Output of a DFT surrogate for real and hypothetical materials (not simulated directly).

Crystal & Symmetry & Case & Method & Result \\
\hline
cubic Rb3OI & Pm-3m & - & ML-r²SCAN with spin–orbit coupling & VB spin-splitting coefficient α 0.0000 eV Å \\
Ag3NbTe4 & P-43m & - & ML-r²SCAN+rVV10 & F_vib including zero-point energy at 200 K -16.8 meV per atom \\
hexagonal Sr3Zr3Cu8Te4 & P-6m2 & - & ML-r²SCAN & elastic constant C33 94 GPa \\
AgAuSn2Se4 & Fmm2 & - & ML-r²SCAN+rVV10 & reflectance (λ = 650 nm) 32.8 % \\
TaGaTeO6 & P42nm & at 300 K & ML-r²SCAN+U & phonon thermal conductivity κph in grains of size 100 nm 3.26 W m-1 K-1 \\
trigonal Mg2V3NiSn6O24 & P-3m1 & - & ML-r²SCAN+rVV10 & energy of cohesion 5.15 eV/atom \\
orthorhombic LaPdGa & Cmcm & - & ML-r²SCAN & g(EF) 0.547 per eV per atom \\
orthorhombic La2BaMnRh2Ga3 & Amm2 & - & ML-r²SCAN & L* 77.7 \\